Predictions of a model fitted to DFT (not calculations).

amorphous Hf0.73La0.2Ti0.07Ox
functional: ML-r²SCAN with HSE06's shift
remark: a learned potential made the glass; this method failed a lab check
refractive index n at λ = 633 nm: 2.090

amorphous Al55Ta45 oxynitride with 17% N
functional: ML-r²SCAN with HSE06's shift
remark: a learned potential made the glass; this method failed a lab check
refractive index n at λ = 633 nm: 2.020

amorphous silicon lanthanum bismuth oxynitride (Si0.75La0.17Bi0.08O0.75N0.75)
functional: ML-r²SCAN with HSE06's shift
remark: a learned potential made the glass; this method failed a lab check
refractive index n at λ = 633 nm: 1.958

amorphous tin zinc indium oxide (Zn/(Sn+Zn+In) = 0.41, In/(Sn+Zn+In) = 0.11)
functional: ML-r²SCAN with HSE06's shift
remark: a learned potential made the glass; this method failed a lab check
refractive index n at λ = 633 nm: 2.081

amorphous aluminum calcium zirconium silicon oxynitride (Al0.63Ca0.17Zr0.12Si0.08O1.159N0.237)
functional: ML-r²SCAN with HSE06's shift
remark: a learned potential made the glass; this method failed a lab check
refractive index n at λ = 633 nm: 1.821

amorphous W0.46Ca0.31Al0.23Ox
functional: ML-r²SCAN with HSE06's shift
remark: a learned potential made the glass; this method failed a lab check
refractive index n at λ = 633 nm: 1.809

amorphous hafnium silicon oxynitride (Hf0.71Si0.29O1.263N0.491)
functional: ML-r²SCAN with HSE06's shift
remark: a learned potential made the glass; this method failed a lab check
refractive index n at λ = 633 nm: 2.128

amorphous silicon zirconium barium oxynitride (Si0.53Zr0.27Ba0.2O0.554N0.831)
functional: ML-r²SCAN with HSE06's shift
remark: a learned potential made the glass; this method failed a lab check
refractive index n at λ = 633 nm: 2.096

amorphous TaPOx (Ta:P = 75:25)
functional: ML-r²SCAN with HSE06's shift
remark: a learned potential made the glass; this method failed a lab check
refractive index n at λ = 633 nm: 1.950

amorphous Al0.42Si0.31Hf0.27Ox
functional: ML-r²SCAN with HSE06's shift
remark: a learned potential made the glass; this method failed a lab check
refractive index n at λ = 633 nm: 1.733

amorphous aluminum yttrium oxynitride (Al0.52Y0.48O0.543N0.638)
functional: ML-r²SCAN with HSE06's shift
remark: a learned potential made the glass; this method failed a lab check
refractive index n at λ = 633 nm: 2.144

amorphous Sn0.47Ga0.28Zn0.17Al0.08Ox
functional: ML-r²SCAN with HSE06's shift
remark: a learned potential made the glass; this method failed a lab check
refractive index n at λ = 633 nm: 1.996